Surrogate-model predictions

ML-HSE06 run on β-Si3N4, P_Si-Li_i associate (remark: shallow levels aren't counted) finished: transition level above valence band (0/-2) = 4.36 eV